Estimates for ideal, clean interfaces

| Crystal | Theory | Remark | Work of separation [J/m²] |
|---|---|---|---|
| P-3m1 ZrTe2(0001) on R3m InSe(0001) | ML-r²SCAN+rVV10 | this method failed a lab check: work of separation | 0.28 |
| Cmcm SrSn(111) on P6/mmm ZrB2(10-11) | ML-r²SCAN+rVV10 | - | 1.67 |